Crystal & Space group & Case & Theory & Remark & Result \\
\hline
trigonal TiCaTeO6 & P312 & Y_Ca, under the most favorable growth conditions for the defect & ML-r²SCAN with HSE06 band edges & further charges may be stable & defect formation energy with E_F halfway between the VBM and CBM -0.59 eV \\
Sr3Zn6S10O & Imm2 & interstitial H, in the growth that favours it most & ML-r²SCAN with HSE06 band edges & further charges may be stable & defect formation energy with E_F halfway between the VBM and CBM 0.96 eV \\
tetragonal La2Pd2S5 (lanthanum palladium sulfide) & I4/m & Vac_La, under the most favorable growth conditions for the defect & ML-r²SCAN+rVV10 with HSE06 band edges & further charges may be stable & defect formation energy with E_F halfway between the VBM and CBM 2.40 eV \\
tetragonal Ga4Sb3As & I-42m & Au_i & an ML model of the study of a defect (r²SCAN, against HSE06's band edges) & further charges may be stable & ΔE_f of the defect at midgap under optimal growth conditions for its formation 1.62 eV \\
triclinic Zn2HgSiS5 & P1 & Se_S & an ML model of the study of a defect (r²SCAN+rVV10, against HSE06's band edges) & further charges may be stable & ΔE_f of the defect at midgap under optimal growth conditions for its formation 0.15 eV \\
orthorhombic Al2Ag2SeTe3 & C222_1 & Al_Ag, under the most favorable growth conditions for the defect & ML-r²SCAN with HSE06 band edges & further charges may be stable & defect formation energy with E_F halfway between the VBM and CBM 1.76 eV \\
antifluorite Mg2Si & - & Al_Mg, under the most favorable growth conditions for the defect & ML-r²SCAN with HSE06 band edges & further charges may be stable & defect formation energy with E_F halfway between the VBM and CBM 0.13 eV \\
hexagonal BeTe (beryllium telluride) & P6_3mc & Tb_Te & an ML model of the study of a defect (r²SCAN, against HSE06's band edges) & further charges may be stable & ΔE_f of the defect at midgap under optimal growth conditions for its formation 4.56 eV \\
orthorhombic GaAlO3 (gallium aluminum oxide) & Pna2_1 & H_O, under the most favorable growth conditions for the defect & ML-r²SCAN with HSE06 band edges & further charges may be stable & defect formation energy with E_F halfway between the VBM and CBM 0.61 eV \\
Be4TeOS2 & I-42m & Be vacancy, in the growth that favours it most & ML-r²SCAN+rVV10 with HSE06 band edges & further charges may be stable & defect formation energy with E_F halfway between the VBM and CBM 1.62 eV \\
orthorhombic Sr2PO3N & Pnma & F_O, under the most favorable growth conditions for the defect & ML-r²SCAN with HSE06 band edges & further charges may be stable & defect formation energy with E_F halfway between the VBM and CBM 1.56 eV \\
trigonal Se & P3_121 & N_Se, under the most favorable growth conditions for the defect & ML-r²SCAN+rVV10 with HSE06 band edges & further charges may be stable & defect formation energy with E_F halfway between the VBM and CBM 3.37 eV \\